compound; symmetry; case; functional; barrier height for migration [eV]
MgS; Fm-3m; S diffusing interstitially, path: the easiest; ML-r2SCAN on a learned potential's paths; 0.24
sphalerite ZnTe; -; migration of the Zn vacancy, ion charge: 2, path: the easiest; ML-r2SCAN+rVV10 on a learned potential's paths; 1.27
SrZr4(AsO4)6; R-3; O migration by the vacancy mechanism, charge: -2, path: the easiest; ML-r2SCAN on a learned potential's paths; 0.78
stannite-type SnHgCu2S4; -; migration of the Cu vacancy, ion charge: 1, path: the easiest; ML-HSE06 on a learned potential's paths; 1.08
tetrarooseveltite (BiAsO4); -; migration of the Bi vacancy, ion charge: 3, path: the easiest; ML-r2SCAN on a learned potential's paths; 2.89
Cd4Sr3Ra2P6; P-1; migration of the P vacancy, ion charge: -3, path: the easiest; ML-HSE06 on a learned potential's paths; 1.13
Sr3Ca5ZnCu7; P-1; Cu migration by the interstitial mechanism, path: the easiest; ML-r2SCAN on a learned potential's paths; 0.40
PtVZn2Mg; Amm2; Zn migration by the vacancy mechanism, path: the easiest; ML-r2SCAN on a learned potential's paths; 0.57
C10H6AgNO2; P-1; migration of the H vacancy, ion charge: 2, path: the easiest; ML-r2SCAN on a learned potential's paths; 0.78
LuVO4; Ibam; O migration by the vacancy mechanism, charge: -2, path: the easiest; ML-HSE06 on a learned potential's paths; 0.62
Sc7Ta7NbGaO32; P63/mmc; Sc migration by the vacancy mechanism, charge: 3, path: the easiest; ML-r2SCAN on a learned potential's paths; 2.51
CuMgS; Pnma; Mg diffusing interstitially, ion charge: 1, path: the easiest; ML-HSE06 on a learned potential's paths; 0.40
FeY2RbTe5; P1; migration of the Y vacancy, ion charge: 3, path: the easiest; ML-r2SCAN+rVV10 on a learned potential's paths; 1.19
Ga2O3; R-3c; O migration by the interstitial mechanism, path: the easiest; ML-r2SCAN+U on a learned potential's paths; 0.83
Ga2Al15P16N; Cm; migration of the Al vacancy, ion charge: 3, path: the easiest; ML-r2SCAN on a learned potential's paths; 1.72
Er2PbS4; Pnma; migration of the S vacancy, ion charge: -2, path: the easiest; ML-HSE06 on a learned potential's paths; 0.85
WO2; P42/mnm; migration of the O vacancy, path: the easiest; ML-r2SCAN+U on a learned potential's paths; 1.66
BaHfWO6; P-31c; Ba migration by the interstitial mechanism, charge: 2, path: the easiest; ML-r2SCAN on a learned potential's paths; 0.73
Ca3Ni6SiB2; R-3m; Ni migration by the vacancy mechanism, path: the easiest; ML-r2SCAN on a learned potential's paths; 1.67
NbCrO4; C2/m; migration of the Cr vacancy, ion charge: 3, path: the easiest; ML-HSE06 on a learned potential's paths; 2.63
GaInRa2O5; P63/mmc; Ra diffusing interstitially, ion charge: 2, path: the easiest; ML-HSE06 on a learned potential's paths; 0.52
MnGeS3; R-3; migration of the S vacancy, ion charge: -2, path: the easiest; ML-r2SCAN+U on a learned potential's paths; 0.91
SrO; Fm-3m; Sr diffusing interstitially, ion charge: 2, path: the easiest; ML-HSE06 on a learned potential's paths; 0.54
PtNb2O6; C2/c; Pt migration by the vacancy mechanism, charge: 2, path: the easiest; ML-r2SCAN on a learned potential's paths; 1.74
MoV2C3; P63/mmc; migration of the Mo vacancy, path: the easiest; ML-r2SCAN on a learned potential's paths; 3.98
NbSrO3; Pm-3m; migration of the O vacancy, path: the easiest; ML-r2SCAN on a learned potential's paths; 1.74
ZnCa2BaSe4; Cmcm; Ba diffusing interstitially, ion charge: 1, path: the easiest; ML-r2SCAN+rVV10 on a learned potential's paths; 0.86
MoPd7; P4/mmm; Pd migration by the vacancy mechanism, path: the easiest; ML-r2SCAN on a learned potential's paths; 0.98
BiPt2Y6; Immm; migration of the Y vacancy, path: the easiest; ML-r2SCAN on a learned potential's paths; 0.89
CrSbTe4; C2/m; Te migration by the vacancy mechanism, path: the easiest; ML-r2SCAN on a learned potential's paths; 0.93
Ni; P6/mmm; Ni diffusing interstitially, path: the easiest; ML-r2SCAN on a learned potential's paths; 0.16
Ga4BaO7; C2/c; Ba diffusing interstitially, ion charge: 2, path: the easiest; ML-r2SCAN on a learned potential's paths; 0.60